Output of a DFT surrogate for real and hypothetical materials (not calculations)

ML-r2SCAN+U+rVV10 run on BeH2Br2 in P312 finished: effective mass of electrons = 0.63 m0
ML-r2SCAN with HSE06 band edges run on ordered Cd₀.₅Mg₀.₅S in #26, antisite S on the Cd sublattice (S_Cd) (remark: further charges may be stable) finished: (1+/0) thermodynamic transition level above the valence band edge = 0.93 eV
ML-r2SCAN+rVV10 run on Ag(111)/antifluorite-type Na₂O(110) stack (remark: this method failed a lab check) finished: ideal work of separation (W_sep) = 0.87 J/m^2
ML-r2SCAN with HSE06's shift run on non-crystalline Ge–As–Se (44 at.% Ge, 30 at.% As and 26 at.% Se) (remark: a learned potential made the glass; this method failed a lab check) finished: predicted optical band gap (Tauc) = 0.61 eV
ML-r2SCAN run on ordered Ga₀.₁₂₅Al₀.₈₇₅N in #8, neutral vacancy on the N sublattice (V_N), N-rich finished: energy of formation = 5.60 eV
ML-r2SCAN+U run on Ca₄Mg₂Zr₂SbO₉ in #15, at 300 K finished: lattice thermal conductivity κ_l in the absence of isotopic disorder = 4.3 W m-1 K-1
ML-r2SCAN run on In₂Nb₃Ti₃O₁₂ (100) in #25 finished: electron work function = 4.29 eV
ML-r2SCAN+rVV10 run on monolayer TiS3 on ZrSiTe finished: unrelaxed W_sep = 0.30 J/m^2
ML-r2SCAN+rVV10 with HSE06 band edges run on TaRuSb(110) [F4̄3m]/Sc₂O₃(100) [C2/m] stack finished: valence band step from Sc₂O₃ to TaRuSb = 3.51 eV
ML-r2SCAN+rVV10 run on KAs(001) [P2₁2₁2₁] deposited on HoS(100) [Fm3̄m] (remark: this method failed a lab check) finished: separation work = 0.42 J/m^2
ML-HSE06 run on non-crystalline Si–As–Te–S (20 at.% Si, 10 at.% As, 15 at.% Te and 55 at.% S) (remark: a learned potential made the glass) finished: predicted electronic band gap ignoring tail states = 2.54 eV
ML-r2SCAN on a learned potential's paths run on Ni₂O₂ in #194, vacancy-mediated Ni self-diffusion, ion charge: 1, path: the easiest finished: migration energy = 1.58 eV
ML-r2SCAN+rVV10 with HSE06 band edges run on Pt₂Si(101) [I4/mmm]/Te(101̄0) [P3₁21] interface (remark: this method failed a lab check) finished: Φ_Bn = 0.33 eV
ML-r2SCAN+rVV10 run on Na₂Pd₃Br₈ in #12 finished: heat of formation = -0.79 eV per atom
ML-r2SCAN+rVV10 run on non-crystalline YSiOx (Y:Si = 75:25) (remark: a learned potential made the glass) finished: dens. = 4.62 g/cm³
ML-r2SCAN with HSE06 band edges run on RuGa/CdZnTe₂(001) Schottky contact (remark: this method failed a lab check) finished: Φ_Bn = 0.81 eV
ML-r2SCAN and PBEsol+U run on BaVO₃ in #36 finished: total (electronic + ionic) dielectric constant = 22.8
ML-r2SCAN+rVV10 with HSE06 band edges run on Cu₃Ge(100) [Pmmn]/Ga₂O₃(011̄2) [R3̄c] interface, coincidence cell 2 (remark: this method failed a lab check) finished: Φ_Bn = 1.14 eV
ML-r2SCAN+U run on Eu₃Fe₁₃MoO₂₁ in #221 finished: bulk elastic modulus = 179 GPa
ML-HSE06 run on ordered SiSe₀.₅S₁.₅ in #8, P replacing Se (P_Se) (remark: further charges may be stable) finished: (0/1-) thermodynamic transition level above the valence band edge = 1.93 eV
ML-r2SCAN run on YCu₆Al₅ in #70 finished: bulk elastic modulus = 120 GPa
ML-r2SCAN+rVV10 with HSE06 band edges run on Pd(111)/paratellurite-type TeO₂(100) stack finished: Φ_Bn = 2.15 eV
ML-r2SCAN+rVV10 with HSE06 band edges run on TaB(010) [Cmcm]/AlAsO₄(0001) [P3₁21] interface (remark: this method failed a lab check) finished: Φ_Bn = 0.89 eV
ML-r2SCAN+rVV10 with HSE06 band edges run on R-3m Bi4Se3(0001) on Fm-3m LiF(100) (remark: this method failed a lab check) finished: Φ_Bn = 5.58 eV
ML-r2SCAN with HSE06 band edges run on Bi3ScO6 in R-3, interstitial H, in the growth that favours it most (remark: further charges may be stable) finished: ΔH_f (E_F = E_VBM + E_g/2) = 0.37 eV
ML-HSE06 run on SrMnSbF (101) in #129, from the bulk band edges finished: ionization potential (IP) = 3.81 eV
ML-r2SCAN run on Nb6Cu3Cr in P21/m finished: plasma energy ħω_p = 2.80 eV
ML-r2SCAN+rVV10 with HSE06 band edges run on Na(110)/rock salt-type KCl(110) stack finished: Φ_Bn = 1.21 eV
ML-r2SCAN run on amorphous SiO₂/HfO₂ with a mixed-oxide dipole layer (75% Be, 25% Eu) (remark: a learned potential made the glass; this method failed a lab check; the HfO2 is largely crystalline) finished: change in threshold voltage = -0.065 V
ML-r2SCAN+rVV10 run on non-crystalline In–As–Te–Se (10 at.% In, 24 at.% As, 53 at.% Te and 13 at.% Se) (remark: a learned potential made the glass) finished: Young's modulus = 20.5 GPa
ML-r2SCAN run on Sr₂Ga₅Zn₁₂ in #229 finished: rigidity modulus = 37.3 GPa
ML-r2SCAN+rVV10 run on V(110)/rhenium trioxide-type ReO₃(110) stack (remark: this method failed a lab check) finished: ideal work of separation (W_sep) = 4.59 J/m^2